| Compound | Space group | Functional | Bulk resistivity at room temperature [μΩ·cm] |
|---|---|---|---|
| Mg2Pd8Sn | C2/m | ML-r²SCAN | 8.7 |
| Th3Ti3Cu4Si2Ag4 | Pm | ML-GGA-PBEsol | 119 |